Crystal & Functional & Remark & Result \\
\hline
InAlP (56.25% In)/Ge heterostructure grown on ZnSe(001) & ML-HSE06 + spin-orbit coupling & this method failed a lab check & valence band lineup (In0.5625Al0.4375P measured from Ge) -1.28 eV \\
AlGaP (18.75% Al)/AlAsP (93.75% P) heterostructure grown on GaP0.9375Sb0.0625(110) & ML-HSE06 + spin-orbit coupling & this method failed a lab check & valence band lineup (Al0.1875Ga0.8125P measured from AlAs0.0625P0.9375) 0.45 eV \\
AlAs/GaPSb (93.75% Sb) heterostructure grown on InAs(001) & ML-HSE06 + spin-orbit coupling & this method failed a lab check & valence band lineup (AlAs measured from GaP0.0625Sb0.9375) -0.84 eV \\
In0.3125Al0.375Ga0.3125As0.25Sb0.75/In0.5Ga0.5P0.5Sb0.5 on GaSb(001) & ML-HSE06 + spin-orbit coupling & this method failed a lab check & valence band lineup (In0.3125Al0.375Ga0.3125As0.25Sb0.75 measured from In0.5Ga0.5P0.5Sb0.5) 0.07 eV \\
Si0.78125Ge0.21875/Ge on Si0.40625Ge0.59375(001) & ML-HSE06 + spin-orbit coupling & this method failed a lab check & valence band lineup (Si0.78125Ge0.21875 measured from Ge) -0.64 eV \\
In0.3125Ga0.6875As0.125Sb0.875/InAlSb (37.5% In) heterostructure grown on GaSb(001) & ML-HSE06 + spin-orbit coupling & this method failed a lab check & valence band lineup (In0.3125Ga0.6875As0.125Sb0.875 measured from In0.375Al0.625Sb) 0.16 eV \\
InAsSb (12.5% Sb)/HgCdSe (68.75% Hg) heterostructure grown on InP(001) & ML-HSE06 + spin-orbit coupling & this method failed a lab check & valence band lineup (InAs0.875Sb0.125 measured from Hg0.6875Cd0.3125Se) 0.46 eV \\
Zn0.4375Mg0.5625S0.3125Se0.6875/AlGaAs (50% Al) heterostructure grown on Ge(001) & ML-HSE06 + spin-orbit coupling & this method failed a lab check & valence band lineup (Zn0.4375Mg0.5625S0.3125Se0.6875 measured from Al0.5Ga0.5As) -1.39 eV \\
In0.75Ga0.25As0.5625Sb0.4375/Al0.75Ga0.25As0.4375Sb0.5625 heterostructure grown on InAs(001) & ML-HSE06 + spin-orbit coupling & this method failed a lab check & valence band lineup (In0.75Ga0.25As0.5625Sb0.4375 measured from Al0.75Ga0.25As0.4375Sb0.5625) 0.25 eV \\
GeSn (9.375% Sn)/SiGe (25% Ge) heterostructure grown on Al0.1875Ga0.8125P(110) & ML-HSE06 + spin-orbit coupling & this method failed a lab check & valence band lineup (Ge0.90625Sn0.09375 measured from Si0.75Ge0.25) 1.02 eV \\
Sn/InGaP (37.5% In) heterostructure grown on Ge(001) & ML-HSE06 + spin-orbit coupling & this method failed a lab check & valence band lineup (Sn measured from In0.375Ga0.625P) 0.91 eV \\
GaSb/ZnCdS (18.75% Zn) heterostructure grown on InP(001) & ML-HSE06 + spin-orbit coupling & this method failed a lab check & valence band lineup (GaSb measured from Zn0.1875Cd0.8125S) 2.12 eV \\
InGaSb (50% In)/MgSe heterostructure grown on Zn0.0625Cd0.9375Te(110) & ML-HSE06 + spin-orbit coupling & this method failed a lab check & valence band lineup (In0.5Ga0.5Sb measured from MgSe) 2.10 eV \\
In0.25Ga0.75As0.1875Sb0.8125/In0.5625Al0.4375As0.8125Sb0.1875 on InP(001) & ML-HSE06 + spin-orbit coupling & this method failed a lab check & valence band lineup (In0.25Ga0.75As0.1875Sb0.8125 measured from In0.5625Al0.4375As0.8125Sb0.1875) 0.75 eV \\
AlAsSb (87.5% Sb)/In0.375Al0.625As0.75P0.25 heterostructure grown on CdTe(001) & ML-HSE06 + spin-orbit coupling & this method failed a lab check & valence band lineup (AlAs0.125Sb0.875 measured from In0.375Al0.625As0.75P0.25) 0.16 eV \\
InGaAs (31.25% In)/GaAsSb (18.75% Sb) heterostructure grown on InP(001) & ML-HSE06 + spin-orbit coupling & this method failed a lab check & valence band lineup (In0.3125Ga0.6875As measured from GaAs0.8125Sb0.1875) -0.20 eV \\